Estimated by a model fitted to DFT

crystalline InGaZnO4, with Ga and Zn ordered in rows, tungsten atom occupying an indium site paired with a potassium atom at an interstitial site
functional: surrogate HSE06
remark: shallow levels aren't counted
(+4/+3) level measured from the valence band maximum: 1.73 eV